Pt₁₁AlGe₂₄ (space group #10) by ML-DFT (r2SCAN) → plasma frequency ωp 3.3 eV
V₅Ir₈Pd₂O₅ (space group #10) by ML-DFT (r2SCAN) → plasma frequency ωp 3.5 eV
La₂PdAg₃Sn₂ (space group #156) by ML-DFT (r2SCAN) → plasma frequency ωp 3.4 eV
K₄LaGa₅ (space group #87) by ML-DFT (r2SCAN) → plasma frequency ωp 1.5 eV